Surrogate-model predictions

We ran ML-estimated HSE06 on Sn on the Ga site next to an interstitial C atom in wurtzite gallium nitride (remark: shallow levels aren't counted) and found that its transition level above valence band (+3/+2) is 0.64 eV. When Ca on the Hf site next to N on the O site in ordered Hf0.5Zr0.5O2 in Pc, monoclinic (alloy with ordered site occupancy) is calculated with estimated HSE06 (remark: shallow levels aren't counted), the transition level above valence band (-1/-3) is 2.5 eV. When Ga on the Si site next to Mg on the C site in 4H-silicon carbide is calculated with ML-predicted HSE06 (remark: shallow levels aren't counted), the transition level above valence band (-2/-3) is 3.02 eV. When Al on Mo's site next to Sb on Mo's site in 2H-MoS2 in P63/mmc is calculated with estimated HSE06 (remark: shallow levels aren't counted), the transition level above valence band (-1/-2) is 0.29 eV. We ran surrogate HSE06 on an interstitial H atom next to an interstitial K atom in beta-gallium(III) oxide (remark: shallow levels aren't counted) and found that its transition level above valence band (+2/0) is 4.11 eV. We ran surrogate HSE06 on a substitutional Mg impurity next to an interstitial Na atom in c-silicon (remark: shallow levels aren't counted) and found that its transition level above valence band (0/-1) is 0.26 eV. We ran ML-HSE06 on Ag on the Hf site next to an interstitial vanadium atom in baddeleyite-type hafnia (remark: shallow levels aren't counted) and found that its transition level above valence band (-2/-3) is 4.85 eV. We ran ML-HSE06 on F on the O site next to Nb on the Si site in α-quartz silica in P3_221, trigonal (remark: shallow levels aren't counted) and found that its transition level above valence band (0/-1) is 5.86 eV.